Source of all values: a machine-learned model estimating the named method's output, not calculations or measurements. Some random noise has been added.

The estimated r2SCAN number for the segregation energy per atom (most stable interface position minus a position inside the semiconductor) of the amorphous AlLaO3/Ge(001) interface with one Co atom in an interstitial position (remark: an idealized interface; a learned potential made the glass) is -0.7 eV.
[estimated HSE06] The interstitial-to-cluster binding energy for the Co interstitial attached to a vacant site bordered by two Te in substitutional positions in Ge (Fd-3m) (remark: all defects neutral) is 2.2 eV.
Using estimated r2SCAN, we find that the separation energy per unit area (after relaxation, impurity kept on the side that minimizes the energy) for the Au(111)/TiN(110) (rock salt structure) stack with H at an areal density of 4.6 nm^-2 between the layers (remark: not checked against measurements) is about 1.5 J/m².
For α-quartz SiO2 with a single Cr atom replacing Si sitting right next to a vacancy on the Si sublattice, we find the estimated HSE06 pair binding energy (energy of the isolated neutral defects minus that of the neutral pair) to be 2.9 eV.
Result for a vacancy decorated with one B and two Ga on adjacent substitutional sites in germanium, estimated HSE06 level, total binding energy (energy released on assembling the neutral cluster from isolated neutral defects): about 1.09 eV.
The binding energy (drop in energy from two distant neutral defects to one neutral pair) for Cl at an interstitial site and the Se-on-S substitution in adjacent positions in the WS2 (P63/mmc) lattice, according to estimated HSE06, is 0.36 eV.
In the estimated HSE06 description of the Sc-on-Si substitution with interstitial Ag as its nearest neighbour in SiC (P63mc), the neutral binding energy (referenced to the two isolated neutral defects, positive if pairing is favoured) is about 3.74 eV.
Entry for an interstitial B atom with the S_i defect as its nearest neighbour in germanium (remark: all defects neutral): estimated HSE06 defect-defect binding energy = 1.40 eV.
The value we adopt for the estimated r2SCAN interfacial dopant segregation energy of a single C interstitial at the interface of Pt2Ga3 on Si(111) (remark: an idealized interface) is -0.9 eV.
In the case of a single Ge atom replacing Si at the amorphous B0.9Hf0.1O1.55/Si(001) interface (remark: an idealized interface; a learned potential made the glass), the bulk-to-interface segregation energy from estimated r2SCAN is 0.50 eV.
For a single Cr interstitial directly beside substitutional C on the O site in rock-salt MgO, the pair binding energy (energy of the isolated neutral defects minus that of the neutral pair) expected from estimated HSE06 is 7.1 eV.
Here the relaxed film-substrate work of separation for Au(001) on scheelite-type HfGeO4(001) with S at 3.4 atoms per nm² where the two meet (remark: not checked against measurements) is given by estimated r2SCAN as 0.0 J/m².
Note that the estimated HSE06 binding energy (separated minus paired, all defects neutral) for a single Ni atom replacing Al in the first coordination shell of a vacancy left by a missing As atom in zinc-blende AlAs is about 1.67 eV.
Turning to a defect pair in Si with Cl substituting for Si next to one W atom in place of a host Si atom, the estimated HSE06 binding energy (cost of moving the two defects far apart, all species neutral) amounts to 2.3 eV.
Density functional theory with estimated HSE06 puts the neutral-pair binding energy for the first-neighbour pair formed by interstitial Li and a monovacancy in diamond at about 5.9 eV.
Using estimated r2SCAN, we find that the segregation energy (final minus initial energy as the dopant leaves the semiconductor interior for the best interface site) for Ga substituting for Si at the ErS (relaxed from COD 1527342)/SiGe(110) interface (remark: an idealized interface) is -0.9 eV.
For a system consisting of Zr at an interstitial site trapped by the vacancy-dopant cluster Al2V in Si (Fd-3m) (remark: all defects neutral), the estimated HSE06 binding energy of the added interstitial is 2.1 eV.
Going by estimated r2SCAN, the bulk-to-interface transfer energy (dopant energy at the best interface site minus that in the semiconductor) for S on a host lattice site at the junction of Nb3Au2 (relaxed from COD 1510447) and SiGe(110) (remark: an idealized interface) should be -3.24 eV.
